## Re7Pt (Pmmn)
ML-r²SCAN results
ΔEf: -0.1 eV atom⁻¹

## a-Ge32Si7Te46Se15
ML-r2SCAN+D3 results
remark: a learned potential made the glass
form. energy: 0.0 eV atom⁻¹

## BiCuSe2 (Pnma), Se migration by the interstitial mechanism, charge: 2, path: the easiest
ML-r2SCAN+rVV10 on a learned potential's paths results
E_mig: 0.4 eV

## Al2TlVZn2F9 (P-1)
ML-r2SCAN+U results
ΔEf: -2.9 eV atom⁻¹